crystal; theory; remark; static dielectric constant
PbO-Bi2O3-TeO2 glass (molar ratio 74:10.5:15.5); ML-r2SCAN; a learned potential made the glass; 19.4
amorphous Ti90Y10 oxynitride with 23% N; ML-r2SCAN; a learned potential made the glass; 33.4